{"compound": "FrCaCl3", "space_group": "Pnma", "system": "interstitial Cl", "method": "ML-DD-RSH-CAM", "remark": "further charges may be stable", "(-1/0) charge transition level above the VBM [eV]": 3.5}
{"compound": "monoclinic O₈P₂W", "space_group": "C2/m", "system": "Re incorporated on the W sublattice", "method": "ML-r2SCAN+rVV10 with HSE06 band edges", "remark": "further charges may be stable", "(-1/0) charge transition level above the VBM [eV]": 3.0}
{"compound": "rhombohedral As₄Ga₄SZn", "space_group": "R3m", "system": "Si incorporated on the As sublattice", "method": "ML-r2SCAN with HSE06 band edges", "remark": "further charges may be stable", "(-1/0) charge transition level above the VBM [eV]": 0.0}
{"compound": "orthorhombic HfO₅Y₂", "space_group": "Cmcm", "system": "Y self-interstitial", "method": "ML-r2SCAN with HSE06 band edges", "remark": "further charges may be stable", "(-1/0) charge transition level above the VBM [eV]": 5.6}